Surrogate-model predictions

{"compound": "tetragonal PdHg(110)/TiSi2(021) (Cmcm) junction", "method": "estimated r2SCAN+rVV10", "work of interfacial separation [J/m2]": 2.26}